These calculated values have been blurred a little, so none is exact

At the approximate hybrid DFT (HSE06) level, interstitial tantalum (Ta(i)) diffusion in yttrium fluoride (YF3) (No. 62) (orthorhombic, 2+ charge state, unpaired electrons: 1) shows a barrier to migration in the [0 1 0] direction of 0.95 eV. At the approximate DFT (r2SCAN) level, interstitial platinum (Pt(i)) diffusion in silica (SiO2) (No. 154) (α-quartz, neutral charge state) shows a barrier to migration in the [0 0 1] direction of 0.98 eV. According to approximate DFT (r2SCAN), Hf migration by the interstitial mechanism in ZnSe (F-43m) (zinc-blende, charge +4) (remark: In r2SCAN a form with the displaced host atom further from the guest, or the host further rearranged, lies up to 0.1 eV below the lowest compact form) has an energy barrier for three-dimensional migration of 1.38 eV. At the approximate DFT (r2SCAN) level, interstitial chromium (Cr(i)) diffusion in boron nitride (BN) (No. 194) (hexagonal, neutral charge state) (remark: At the highest saddle the closed shell isn't the lowest electronic state; If the spin changes on the way, to 4 unpaired electrons, the barrier in r2SCAN could be as low as 0.35 eV; If the spin changes on the way, to 4 unpaired electrons, the barrier in HSE06 could be as low as 0.19 eV; If the spin changes on the way, to 2 unpaired electrons, the barrier in r2SCAN in the smaller cell could be as low as 1.31 eV) shows a migration energy in the (0 0 1) plane of 2.46 eV. At the approximate DFT (r2SCAN) level, gallium-vacancy-assisted migration of gallium-site hafnium in gallium arsenide (GaAs) (No. 216) (zinc-blende, 2- charge state) shows an energy barrier for three-dimensional migration of 0.92 eV. At the approximate DFT (r2SCAN) level, H migration by the interstitial mechanism in Ga2O3 (C2/m) (β-phase, charge +1) shows a barrier to migration in the [0 1 0] direction of 0.17 eV. According to approximate hybrid DFT (HSE06), interstitial argon (Ar(i)) diffusion in silicon nitride (Si3N4) (No. 176) (β-phase, neutral charge state) has a barrier to migration in the [0 0 1] direction of 0.02 eV. According to approximate DFT (r2SCAN), interstitial zinc (Zn(i)) diffusion in silicon (Si) (No. 227) (diamond-cubic, neutral charge state) has an energy barrier for three-dimensional migration of 0.69 eV.